# Predictions of a model fitted to DFT (not first-principles results)

ML-r2SCAN+rVV10 with HSE06 band edges run on AgMg(110) coating on anatase-structured titanium dioxide (101) finished: electron injection barrier = 0.09 eV
ML-r2SCAN+rVV10 with HSE06 band edges run on strontium(111) coating on yttrium fluoride (111) finished: electron injection barrier = 2.30 eV
ML-r2SCAN+rVV10 with HSE06 band edges run on CuAu(101) coating on zirconium silicate (100) finished: electron injection barrier = 2.21 eV
ML-r2SCAN+rVV10 with HSE06 band edges run on CuPd(110) on La-ended La2SiO5(010) (X1 oxyorthosilicate structure) finished: electron injection barrier = 2.89 eV
ML-r2SCAN+rVV10 with HSE06 band edges run on ruthenium aluminide (110) coating on corundum-structured alumina(11−20) finished: electron injection barrier = 3.40 eV
ML-r2SCAN+rVV10 with HSE06 band edges run on barium(110) coating on magnesium fluoride (100) finished: electron injection barrier = 1.09 eV
ML-r2SCAN+rVV10 with HSE06 band edges run on Co(0001) on BeAl2O4(101) (olivine structure) finished: electron injection barrier = 4.60 eV
ML-r2SCAN+rVV10 with HSE06 band edges run on sodium(110) coating on disilicon dinitride oxide (010) finished: electron injection barrier = 3.27 eV
ML-r2SCAN+rVV10 with HSE06 band edges run on Pt(111) on SnO(001) (litharge structure) finished: electron injection barrier = -0.06 eV
ML-r2SCAN+rVV10 with HSE06 band edges run on platinum(001) coating on yttrium orthoaluminate (010) finished: electron injection barrier = 4.59 eV
ML-r2SCAN+rVV10 with HSE06 band edges run on potassium(110) coating on tantalum pentoxide (110) finished: electron injection barrier = 0.61 eV
ML-r2SCAN+rVV10 with HSE06 band edges run on ruthenium(0001) coating on magnesium fluoride (101) finished: electron injection barrier = 3.40 eV
ML-r2SCAN+rVV10 with HSE06 band edges run on AgMg(110) on CaO(001) (rock salt structure) finished: electron injection barrier = 2.25 eV
ML-r2SCAN+rVV10 with HSE06 band edges run on antimony(0001) coating on hafnium silicate (101) finished: electron injection barrier = 4.47 eV
ML-r2SCAN+rVV10 with HSE06 band edges run on lead(001) coating on magnesium carbonate (10−14) finished: electron injection barrier = 2.44 eV
ML-r2SCAN+rVV10 with HSE06 band edges run on scandium trialuminide (111) coating on lead tungstate (001) finished: electron injection barrier = 1.04 eV